Machine-learning estimates, not calculations

- monoclinic HfO2 (P21/c), Ca on Hf's site next to Na on Hf's site: surrogate HSE06 association energy (energy cost of separating the pair) for Ca$_\text{Hf}^{-2}$ + Na$_\text{Hf}^{-1}$ → (Ca$_\text{Hf}$–Na$_\text{Hf}$)$^{-3}$ 0.48 eV
- 3C-SiC (F$\bar{4}$3m, No. 216), B-Sc pair (B$_\text{C}$–Sc$_\text{C}$): ML-predicted HSE06 association energy (energy cost of separating the pair) for B$_\text{C}^{-1}$ + Sc$_\text{C}^{0}$ → (B$_\text{C}$–Sc$_\text{C}$)$^{-1}$ 0.54 eV
- h-BN (P6$_3$/mmc, No. 194), B-Cl pair (B$_\text{N}$–Cl$_\text{N}$): surrogate HSE06 association energy (energy cost of separating the pair) for E$_F$ = E$_v$ + E$_g$/2 1.89 eV
- diamond-cubic Ge, Zn-Zn pair (Zn$_\text{Ge}$–Zn$_\text{Ge}$): ML-estimated HSE06 association energy (energy cost of separating the pair) for Zn$_\text{Ge}^{-2}$ + Zn$_\text{Ge}^{-2}$ → (Zn$_\text{Ge}$–Zn$_\text{Ge}$)$^{-4}$ -1.45 eV
- Si-I, As-Co pair (As$_\text{Si}$–Co$_\text{i}$): ML-HSE06 association energy (energy cost of separating the pair) for neutral defects 0.22 eV
- zinc-blende GaP (F-43m), Ge on Ga's site next to interstitial K: ML-predicted HSE06 association energy (energy cost of separating the pair) for Ge$_\text{Ga}^{+1}$ + K$_\text{i}^{+1}$ + 2 e⁻ → (Ge$_\text{Ga}$–K$_\text{i}$)$^{0}$ 0 eV
- θ-Al2O3 (C2/m), Be on Al's site next to interstitial Co: estimated HSE06 association energy (energy cost of separating the pair) for Be$_\text{Al}^{-1}$ + Co$_\text{i}^{+1}$ → (Be$_\text{Al}$–Co$_\text{i}$)$^{0}$ 1.13 eV
- wurtzite ZnO, Sc-Cl pair (Sc$_\text{Zn}$–Cl$_\text{i}$): surrogate HSE06 association energy (energy cost of separating the pair) for Sc$_\text{Zn}^{+1}$ + Cl$_\text{i}^{+1}$ → (Sc$_\text{Zn}$–Cl$_\text{i}$)$^{+2}$ -0.41 eV
- quartz-type GeO$_2$, La-vacancy pair (La$_\text{Ge}$–Vac$_\text{O}$): ML-predicted HSE06 association energy (energy cost of separating the pair) for E$_F$ = E$_v$ + E$_g$/2 2.72 eV
- beta-Ga2O3 (C2/m), K on Ga's site next to interstitial Fe: ML-estimated HSE06 association energy (energy cost of separating the pair) for Fermi level at the host's own trapped hole's level 0.08 eV
- β-Si$_3$N$_4$ (P6$_3$/m, No. 176), Mn-Nb pair (Mn$_\text{Si}$–Nb$_\text{Si}$): ML-predicted HSE06 association energy (energy cost of separating the pair) for Mn$_\text{Si}^{-2}$ + Nb$_\text{Si}^{0}$ → (Mn$_\text{Si}$–Nb$_\text{Si}$)$^{-2}$ 0.75 eV
- wurtzite GaN, Sr-N pair (Sr$_\text{Ga}$–N$_\text{i}$): ML-predicted HSE06 association energy (energy cost of separating the pair) for neutral defects 2.15 eV
- monoclinic ZrO2 (P21/c), Be on Zr's site next to N on O's site: ML-predicted HSE06 association energy (energy cost of separating the pair) for n-type limit, E$_F$ = E$_c$ -0.49 eV
- α-quartz SiO2 (P3221), Li on Si's site next to interstitial Li: ML-predicted HSE06 association energy (energy cost of separating the pair) for Li$_\text{Si}^{0}$ + Li$_\text{i}^{+1}$ → (Li$_\text{Si}$–Li$_\text{i}$)$^{+1}$ 1.41 eV
- cubic Sc$_2$O$_3$, Fe-S pair (Fe$_\text{Sc}$–S$_\text{O}$): surrogate HSE06 association energy (energy cost of separating the pair) for Fe$_\text{Sc}^{0}$ + S$_\text{O}^{+4}$ → (Fe$_\text{Sc}$–S$_\text{O}$)$^{+4}$ 1.11 eV
- CuAu-I ordered InGaAs$_2$, Si-Na pair (Si$_\text{In}$–Na$_\text{i}$), long-range-ordered alloy: ML-estimated HSE06 association energy (energy cost of separating the pair) for p-type limit, E$_F$ = E$_v$ -0.4 eV
- HfZrO$_4$ (Pc, No. 7), Al-Ba pair (Al$_\text{Zr}$–Ba$_\text{Hf}$), long-range-ordered alloy: ML-estimated HSE06 association energy (energy cost of separating the pair) for Al$_\text{Zr}^{0}$ + Ba$_\text{Hf}^{0}$ → (Al$_\text{Zr}$–Ba$_\text{Hf}$)$^{0}$ 1.51 eV
- wurtzite AlN, Li-vacancy pair (Li$_\text{Al}$–Vac$_\text{Al}$): surrogate HSE06 association energy (energy cost of separating the pair) for neutral defects 1.26 eV
- bixbyite In$_2$O$_3$, Ba-Cu pair (Ba$_\text{In}$–Cu$_\text{i}$): surrogate HSE06 association energy (energy cost of separating the pair) for Ba$_\text{In}^{-1}$ + Cu$_\text{i}^{+1}$ → (Ba$_\text{In}$–Cu$_\text{i}$)$^{0}$ 0.64 eV
- cubic diamond (C), Co-Fe pair (Co$_\text{i}$–Fe$_\text{i}$): ML-HSE06 association energy (energy cost of separating the pair) for Co$_\text{i}^{0}$ + Fe$_\text{i}^{-1}$ → (Co$_\text{i}$–Fe$_\text{i}$)$^{-1}$ 2.07 eV
- zinc-blende GaAs, Ta-Ta pair (Ta$_\text{Ga}$–Ta$_\text{Ga}$): ML-predicted HSE06 association energy (energy cost of separating the pair) for Ta$_\text{Ga}^{0}$ + Ta$_\text{Ga}^{0}$ → (Ta$_\text{Ga}$–Ta$_\text{Ga}$)$^{0}$ 0.39 eV
- wurtzite BeO (P6$_3$mc, No. 186), P-Li pair (P$_\text{O}$–Li$_\text{i}$): ML-estimated HSE06 association energy (energy cost of separating the pair) for P$_\text{O}^{-1}$ + Li$_\text{i}^{-1}$ → (P$_\text{O}$–Li$_\text{i}$)$^{-2}$ 0.23 eV
- rutile SnO2 (P42/mnm), Sb on Sn's site next to interstitial K: surrogate HSE06 association energy (energy cost of separating the pair) for p-type limit, E$_F$ = E$_v$ -0.34 eV
- B1 MgO, Li-N pair (Li$_\text{Mg}$–N$_\text{i}$): estimated HSE06 association energy (energy cost of separating the pair) for Li$_\text{Mg}^{-1}$ + N$_\text{i}^{-1}$ → (Li$_\text{Mg}$–N$_\text{i}$)$^{-2}$ -0.26 eV
- 2H-WSe$_2$, Re-Mn pair (Re$_\text{W}$–Mn$_\text{i}$): estimated HSE06 association energy (energy cost of separating the pair) for Re$_\text{W}^{0}$ + Mn$_\text{i}^{+1}$ → (Re$_\text{W}$–Mn$_\text{i}$)$^{+1}$ 0.69 eV